A fitted model's guesses for possibly hypothetical materials:

With ML-HSE06 + SOC, we obtain for CdSe/CdS0.4375Se0.1875Te0.375 on Al0.125Ga0.875Sb(110) (remark: this method failed a lab check) an Ev(CdSe) - Ev(CdS0.4375Se0.1875Te0.375) of -0.3 eV.
With ML-r2SCAN, we obtain for largely disordered Ta3Ca on amorphous Al2O3 with 2 O/nm² between them (remark: a learned potential made the glass; this method failed a lab check) an effective work function of 3.4 eV.